crystal, symmetry, case, theory, ionisation energy [eV]
SiO2(011) surface, No. 72, from the bulk band edges, ML-HSE06, 10.58
SrCa2N2(01-11) surface, No. 164, from the bulk band edges, ML-HSE06, 2.70